Neural-network predictions for possibly hypothetical materials (not calculations).

ML-HSE06 gives Al on S's site in KNpAl3Ag4S9 (I-42d) (remark: further charges may be stable) a (0/−) defect level above the top of the valence band of 1.38 eV.

ML-DD-RSH-CAM gives a F-for-S substitution in SnMgNa2S4 (I-4, No. 82) (remark: further charges may be stable) a (0/−) defect level above the top of the valence band of 2.99 eV.